| crystal | space group | system | functional | remark | result |
|---|---|---|---|---|---|
| P-3m1 Pr2O2Se(0001) on P-3m1 SnS2(0001) | - | - | ML-r2SCAN+rVV10 with HSE06 band edges | 4f levels left out | VBO (Pr<sub>2</sub>O<sub>2</sub>Se relative to SnS<sub>2</sub>) 2.0 eV |
| tin(II) nitride | No. 166 | - | ML-r²SCAN | - | room-temperature resistivity 37 micro-ohm cm |
| YAl<sub>2</sub>ThO<sub>5</sub>N | No. 26 | - | ML-r²SCAN | without LO-TO splitting | highest Γ-point phonon frequency 789 1/cm |
| copper niobium sulfide | No. 215 | Cr-for-Cu substitution | ML-HSE06 | further charges may be stable | ε(0/+1) − E<sub>v</sub> 0.7 eV |
| K<sub>3</sub>Bi<sub>2</sub>CrS<sub>6</sub> | No. 164 | - | ML-r2SCAN+rVV10 | - | estimated E<sub>g</sub> 1.6 eV |
| junction between Al<sub>0.75</sub>Ga<sub>0.25</sub>As<sub>0.4375</sub>P<sub>0.5625</sub> and Ga<sub>0.4375</sub>Al<sub>0.5625</sub>As grown on GaAs(001) | - | - | ML-HSE06+SOC | this method failed a lab check | VBO (Al<sub>0.75</sub>Ga<sub>0.25</sub>As<sub>0.4375</sub>P<sub>0.5625</sub> relative to Al<sub>0.5625</sub>Ga<sub>0.4375</sub>As) -0.3 eV |
| Li4Cu2Ni2BiO9 | P21 | at 300 K | ML-r2SCAN+U | - | lattice thermal conductivity without isotope scattering 5 W m⁻¹ K⁻¹ |
| Tm<sub>0.9</sub>Ga<sub>0.1</sub>O<sub>1.5</sub> deposited on ML MoSe<sub>2</sub> | - | - | ML-r2SCAN with hybrid band edges | a learned potential made the glass; this method failed a lab check; 4f levels left out | electron injection barrier 2.6 eV |
| Hf2Co2Ni3H | Pm | - | ML-r²SCAN | - | room-temperature resistivity 44 micro-ohm cm |
| Co (10-10)/ML SnO | - | - | ML-r2SCAN+rVV10 | - | unrelaxed work of separation W<sub>sep</sub> 1.6 J/m^2 |
| KBaRh<sub>3</sub>PtBi<sub>4</sub> | No. 1 | (2 -1 1)-oriented surface | ML-RPBE | - | DFT-RPBE adsorption energy E<sub>ads</sub> of H -0.2 eV |
| Hf3Sc2B5Pd5 | Pnma | - | ML-r²SCAN | - | average linear thermal expansivity at T = 300 K 9 ppm/K |
| junction between PbHfO<sub>3</sub> and SrZrO<sub>3</sub> grown on K<sub>0.5</sub>Ag<sub>0.5</sub>TaO<sub>3</sub>(001) | - | - | an ML model of a dielectric-dependent hybrid+SOC | this method failed a lab check | VBO (PbHfO<sub>3</sub> relative to SrZrO<sub>3</sub>) 1.2 eV |
| ScTiSbO<sub>6</sub> | No. 150 | - | ML-r2SCAN+rVV10 | - | effective mass of holes 5 m0 |
| CsCdAsO<sub>4</sub> | No. 11 | interchange of one Cs atom and one As atom, charge: 0 | ML-r²SCAN | - | swap energy ΔE<sub>swap</sub> for two nearby atoms 6.1 eV |
| HgMg<sub>3</sub>Te<sub>4</sub> | No. 121 | - | ML-r2SCAN and r2SCAN+rVV10 | - | total (electronic + ionic) dielectric constant 10 |
| Gd<sub>2</sub>Sc<sub>7</sub>NbFe<sub>10</sub> | No. 83 | - | ML-HSE06 | - | estimated E<sub>g</sub> 0.0 eV |
| GaAs (110) [F-43m]/BaSe<sub>3</sub> (001) [P-42<sub>1</sub>m] heterointerface | - | - | ML-r2SCAN+rVV10 with HSE06 band edges | - | VBO (GaAs relative to BaSe<sub>3</sub>) 1.1 eV |
| NaTi2Bi7Te6O9 | P1 | O migration by the vacancy mechanism, charge: -2, path: the easiest | ML-r2SCAN+rVV10 on a learned potential's paths | - | diffusion barrier 0.7 eV |
| MgV<sub>2</sub>Co<sub>3</sub>Sb<sub>3</sub> | No. 44 | - | ML-r²SCAN | - | modulus of elasticity in shear 75 GPa |
| GeO<sub>2</sub> (100) [P4<sub>2</sub>/mnm]/CdZnTe<sub>2</sub> (001) [P-4m2] [zincblende (100)] interface | - | - | ML-r2SCAN+rVV10 | this method failed a lab check | work of interfacial separation 0.3 J/m^2 |
| Ni (100)/ML MoSe<sub>2</sub> | - | - | ML-r2SCAN+rVV10 with HSE06 band edges | this method failed a lab check | electron Schottky barrier 0.8 eV |
| zinc diphosphide | No. 96 | Se-for-P substitution, in the growth that favours it most | ML-r2SCAN with HSE06 band edges | further charges may be stable | defect formation energy at mid-gap 1.3 eV |
| SrZrO<sub>3</sub> (010) [Pnma]/AgYTe<sub>2</sub> (100) [P-42<sub>1</sub>m] heterointerface, coincidence cell 2 | - | - | ML-r2SCAN+rVV10 with HSE06 band edges | - | VBO (SrZrO<sub>3</sub> relative to AgYTe<sub>2</sub>) -2.6 eV |